Estimates for ideal, clean interfaces

1. interface between Rh (111) and Al-terminated Ti3AlC2 (0001): ML-estimated r2SCAN+rVV10 (remark: this method has passed no lab check, and failed one on pairs that react) ideal work of separation (W_sep) 4.95 J/m²
2. LaNi2 (100) [Fd-3m] grown on MoS2 (0001) [R3m]: ML-estimated r2SCAN+rVV10 (remark: this method failed a lab check: work of separation) separation work 1.37 J/m²
3. Ta2AlC (0001) [P63/mmc] grown on B6P (01-12) [R-3m]: ML-estimated r2SCAN+rVV10 (remark: this method failed a lab check: work of separation) separation work 4.88 J/m²
4. VN (100) [Fm-3m] grown on BaTiO3 (100) [Amm2]: ML-estimated r2SCAN+rVV10 (remark: this method failed a lab check: work of separation) separation work 2.74 J/m²